Machine-learning estimates, not calculations

rhombohedral Ni<sub>3</sub>S<sub>2</sub>(10-11)/cubic Cu<sub>3</sub>TaS<sub>4</sub>(100) stack / estimated r2SCAN+rVV10 (remark: this method failed a lab check: work of separation) / interfacial work of separation 1.15 J/m²
hexagonal PtSb(10-10)/hexagonal VB<sub>2</sub>(10-11) stack / estimated r2SCAN+rVV10 / interfacial work of separation 1.51 J/m²
I4/mmm WSi2(101) on Pbam Ru5Si3(110) / estimated r2SCAN+rVV10 / interfacial work of separation 4.31 J/m²
P6/mmm YbSi2(11-20) on Pm-3m PdCu3(100) / estimated r2SCAN+rVV10 / interfacial work of separation 2.9 J/m²
cubic CoAl<sub>2</sub>O<sub>4</sub>(111)/monoclinic Ta<sub>2</sub>O<sub>5</sub>(100) stack / estimated r2SCAN+rVV10 / interfacial work of separation 1.82 J/m²
tetragonal TiAl<sub>3</sub>(112)/cubic LaNi<sub>2</sub>(100) stack / estimated r2SCAN+rVV10 / interfacial work of separation 3.23 J/m²
Ir(111)/FeB-type ZrSi(111) / estimated r2SCAN+rVV10 (remark: this method has passed no lab check, and failed one on pairs that react) / interfacial work of separation 4.26 J/m²
B2 LiTl(100)/cubic CuCl(100) stack / estimated r2SCAN+rVV10 (remark: this method failed a lab check: work of separation) / interfacial work of separation 1.42 J/m²